Machine-learning estimates

orthorhombic Fr9K3Co5F27 (space group Pbcn) by ML-r²SCAN+U (remark: without LO-TO splitting) -> highest-frequency Γ mode without LO–TO splitting 570 cm⁻¹
As (01-12)/single-layer α-In2Se3 (octahedral In down) contact by ML-r²SCAN+rVV10 -> unrelaxed separation energy per unit area 0.35 J/m^2
(001) monoclinic Er5TeC2I4Br9 surface (space group P21/c) by ML-r²SCAN+rVV10 -> E_surf 0.15 J/m^2
triclinic Ca2FeCrO8 (space group P-1) by ML-HSE06 -> estimated band gap 2.76 eV